Estimates, from a fitted model

Columns: ML-estimated incompressibility [GPa]; ML-estimated thermal conductivity λ [W/(m K)]; ML-estimated formation enthalpy [eV per atom]; ML-estimated Debye temperature [kelvins]; ML-estimated Young modulus [GPa]
monoclinic AsSN (space group P21/c, monoclinic), 22 7.0 0.11 260 39.9
CsO6Re2, 140 4.0 -1.81 306 177
aluminum telluride (AlTe), 28 7.9 -0.52 199 37.1
PrSbSe4, 46 0.9 -1.02 198 49.2
PbRhO3 (space group Pm-3m), 180 4.0 -1.00 312 143
orthorhombic SbN2 (space group Pnnm, orthorhombic), 62 12 0.51 340 116
AsAuO4, 24 7.0 -0.82 201 38.3
lithium barium nickel fluoride (LiBaNi2F7), 62 2.1 -2.94 379 83